rhombohedral W5Co4 (space group R3c) was studied in ML-HSE06 hybrid DFT, where its estimated band gap equals 0.00 eV.

triclinic Sr4Sn11WO16 (space group P1) was studied in ML-r2SCAN meta-GGA, where its bulk modulus equals 34.2 GPa.

Within ML-r2SCAN meta-GGA, neutral V_Y in trigonal Y6Zr3NbSn6 (space group P312) (Y-rich) is found to have a formation energy of 2.39 eV.

1L-Sb2Te3/MoSi2 (110) was studied in ML-r2SCAN+rVV10, where its unrelaxed work of separation equals 1.23 J/m².